Estimated by a model fitted to DFT

compound & method & remark & work of separation [J/m²] \\
\hline
NaI(100) with a Fe3Al2Si3(001) overlayer & ML-predicted r2SCAN+rVV10 & - & 0.58 \\
Y3GaO6(110) with a RbIO3(11-20) overlayer & ML-predicted r2SCAN+rVV10 & - & 0.79 \\
CuAu(101) on V-ended V3Si(111) (A15 structure) & ML-predicted r2SCAN+rVV10 & this method has passed no lab check, and failed one on pairs that react & 3.49 \\
CuS2(100) with a Mo3Ge(100) overlayer & ML-predicted r2SCAN+rVV10 & - & 3.1 \\
Zn(0001)/MgB-terminated MgB2(10−14) (aluminium diboride type) interface & ML-predicted r2SCAN+rVV10 & this method has passed no lab check, and failed one on pairs that react & 1.71 \\
Na3Sb(0001) with a Fe3C(110) overlayer & ML-predicted r2SCAN+rVV10 & this method failed a lab check: work of separation & 0.97 \\
Ti2GaN(0001) with a HfH2(101) overlayer & ML-predicted r2SCAN+rVV10 & - & 3.46 \\
Pm-3m HfRu(100) on Im-3m Mo(100) & ML-predicted r2SCAN+rVV10 & - & 6.84 \\
Ti2N(111) with a ZrTe3(10-1) overlayer & ML-predicted r2SCAN+rVV10 & - & 2.48 \\
P-6m2 WN(0001) on P63/mcm Nb5N6(0001) & ML-predicted r2SCAN+rVV10 & - & 3.8 \\
YF3(010) with a LaZn(110) overlayer & ML-predicted r2SCAN+rVV10 & this method failed a lab check: work of separation & 0.59 \\
Fddd Sc2Se3(001) on F-43m AlSb(110) & ML-predicted r2SCAN+rVV10 & - & 0.5 \\
MoO3(100) with a TiW(111) [bcc (111)] overlayer & ML-predicted r2SCAN+rVV10 & this method failed a lab check: work of separation & 4.68 \\
Rb2Se(110) with a KErS2(10-14) overlayer & ML-predicted r2SCAN+rVV10 & - & 0.39 \\
TaB2(10-11) with a PdCoO2(01-12) overlayer & ML-predicted r2SCAN+rVV10 & - & 2.18 \\
YB2(10-10) with a TiSe(10-10) overlayer & ML-predicted r2SCAN+rVV10 & - & 3.74 \\
rhombohedral Al2O3(01-12) with a V5Si3(101) overlayer & ML-predicted r2SCAN+rVV10 & this method failed a lab check: work of separation & 2.13 \\
Ir(111) with a Ti3Al(0001) overlayer & ML-predicted r2SCAN+rVV10 & - & 6.06 \\
RbI(110) with a WB2(0001) overlayer & ML-predicted r2SCAN+rVV10 & this method failed a lab check: work of separation & 0.69 \\
LaNi2(111) with a Mo2GaC(0001) overlayer & ML-predicted r2SCAN+rVV10 & - & 3.11 \\
RbNdSe2(0001) with a Mo(110) overlayer & ML-predicted r2SCAN+rVV10 & this method failed a lab check: work of separation & 0.35 \\
I4/mmm Y2BiO2(001) on I-42d ZnGeP2(110) & ML-predicted r2SCAN+rVV10 & this method failed a lab check: work of separation & 2.38 \\
Co(0001)/PdSi(111) (MnP type) interface & ML-predicted r2SCAN+rVV10 & this method has passed no lab check, and failed one on pairs that react & 3.41 \\
SrF2(110) with a TiNiSn(110) overlayer & ML-predicted r2SCAN+rVV10 & - & 0.99 \\